Ba2SrMg4Cu4 (Immm) by ML-DFT-r2SCAN => bare intraband plasma frequency ħω_p 3.52 eV
MgCa₁₂Sr₃ (#123) by ML-DFT-r2SCAN => position of the lowest plasmon resonance 5.0 eV
Sn₂Al₃Mn₂Sm₃O₁₄ (#15) by ML-r2SCAN+U shifted to the HSE06 gap => refractive index extrapolated to infinite wavelength 1.95
ScZnNaS₃ (#63) by ML-r2SCAN shifted to the HSE06 gap => n(589 nm) 2.45
Al8Cu6Ag2Te9S7 (C2) by ML-r2SCAN+rVV10 => crystal density 4.75 g/cc
NiAu₂C₄N₄ (#15) by ML-DFT-r2SCAN => binding energy E_pol of a hole polaron 26.6 meV
PaSb (#166) by ML-r2SCAN+rVV10 => lowest bare plasma energy over all polarisations 1.62 eV
HgCuAgSiSe₄ (#82), F_Se defect, in the growth regime where the defect forms most readily by ML-r2SCAN with HSE06 band edges (remark: further charges may be stable) => defect formation energy at the valence band maximum (q = -1) 2.41 eV
SnSc₂S₄ (#12) by ML-r2SCAN+rVV10 => magnetic moment per atom 0.000 μB/atom
RhNaO₂ (#166) by ML-DFT-r2SCAN => bulk modulus of elasticity 131 GPa
Sn₃Zr₁₄Hf₄Sb₃N₁₂ (#187) by ML-DFT-r2SCAN => reflectance at 650 nm 55.9 %
Sc5Co6Al (Immm) by ML-DFT-r2SCAN => daylight transmittance of a 10 nm film 24.9 %